formula  symmetry  case  functional  remark  result
LiAlPbTe4  I-4  Li vacancy  ML-DD-RSH-CAM  further charges may be stable  acceptor level (0/-1) above E$_{v}$ 0.09 eV
In$_{0.3125}$Ga$_{0.6875}$As/In$_{0.125}$Al$_{0.3125}$Ga$_{0.5625}$As$_{0.75}$P$_{0.25}$ heterojunction, pseudomorphic on GaAs(001)  -  -  ML-HSE06 + spin-orbit coupling  this method failed a lab check  CBO (In$_{0.125}$Al$_{0.3125}$Ga$_{0.5625}$As$_{0.75}$P$_{0.25}$ − In$_{0.3125}$Ga$_{0.6875}$As) 0.59 eV
rhombohedral RbClO$_{3}$  R3m  -  ML-r²SCAN  -  conduction-band effective mass 1.27 m_e
TaB$_{2}$/AlGaN$_{2}$(0001)  -  -  ML-r²SCAN  -  interface energy E$_{int}$ -0.12 J m⁻²
ZrS$_{2}$(0001) on a ZnSe(100) substrate  -  -  ML-r2SCAN+rVV10 with HSE06 band edges  -  VBO (ZrS$_{2}$ − ZnSe) -1.20 eV
monoclinic CaCuSn$_{2}$SAs$_{5}$  Cc  -  ML-HSE06  -  predicted energy gap 0.85 eV
orthorhombic Ti$_{3}$Sn$_{7}$O$_{20}$  Cmmm  Se-for-O substitution  ML-r2SCAN with HSE06 band edges  further charges may be stable  acceptor level (0/-1) above E$_{v}$ 3.49 eV
Rb2HgAu4F16  Immm  -  ML-r²SCAN  -  rigidity modulus 10.1 GPa
Ag$_{3}$PS$_{4}$(110) on an InPO$_{4}$(011) substrate  -  -  ML-r2SCAN+rVV10  this method failed a lab check  work of separation per unit area 0.58 J m⁻²
melt-quenched amorphous Hf-Ga-O (cation ratio Hf:Ga = 61:39)  -  -  ML-r2SCAN+rVV10  a learned potential made the glass  Young's modulus (Y) 135 GPa
tetragonal FeNi$_{8}$(3 0 1)  I4/mmm  -  ML-r²SCAN  -  work function Φ 4.98 eV
triclinic C$_{34}$H$_{20}$F$_{4}$O$_{2}$  P$\bar{1}$  -  ML-r2SCAN+rVV10  -  conduction-band effective mass 6.1 m_e
tetragonal Ba$_{5}$MnNbV$_{6}$O$_{24}$(1 1 0)  I4/mmm  from the bulk band edges  ML-r2SCAN+U  -  ionization potential (IP) 6.02 eV
Pm-3m AuZn(110) on Fd-3m Ge(100)  -  -  ML-r2SCAN+rVV10 with HSE06 band edges  this method failed a lab check  Schottky barrier to the conduction band 0.66 eV
melt-quenched amorphous Ni-N (34 at.% N, balance Ni)  -  -  ML-r²SCAN  a learned potential made the glass  energy of formation ΔE$_{f}$ 0.22 eV/atom
tetragonal CdSiAs$_{2}$  I$\bar{4}$2d  Cd–Si antisite pair, charge: 0  ML-r²SCAN  -  antisite pair formation energy (nearby sites) 1.80 eV
orthorhombic RbNa$_{3}$Tl(0 2 1)  Cmmm  -  ML-r²SCAN  -  work function Φ 2.24 eV
melt-quenched amorphous S-Se-As (9 at.% Se and 4 at.% As, balance S)  -  -  ML-r2SCAN+rVV10  a learned potential made the glass  Young's modulus (Y) 10.6 GPa
BaTmTaMnN4  P-1  -  ML-HSE06  4f levels left out  predicted energy gap 2.06 eV
cubic Sr$_{2}$FeZrO$_{6}$  Fm$\bar{3}$m  -  ML-r2SCAN, quasi-harmonic to first order  -  mean linear thermal expansion coefficient at 300 K from r2SCAN 10.0 ppm/°C
Li4Mg2GeSeS5  P21/c  -  ML-r²SCAN  without LO-TO splitting  highest-frequency Γ mode without LO–TO splitting 442 cm-1
melt-quenched amorphous Te-Ge-Se-Sb (26 at.% Ge, 26 at.% Se and 17 at.% Sb, balance Te)  -  -  ML-HSE06  a learned potential made the glass  predicted E$_{g}$ (without band tails) 1.49 eV
stack with a mixed oxide of protactinium (75%) and molybdenum (25%) between amorphous SiO$_{2}$ and amorphous HfO$_{2}$  -  -  ML-r²SCAN  a learned potential made the glass; this method failed a lab check; the HfO2 is largely crystalline  ΔV$_{th}$ -0.260 V
rhombohedral CsTmS$_{2}$  R$\bar{3}$m  Ca-for-Tm substitution  ML-r2SCAN+rVV10 with HSE06 band edges  further charges may be stable; 4f levels left out  acceptor level (0/-1) above E$_{v}$ 0.42 eV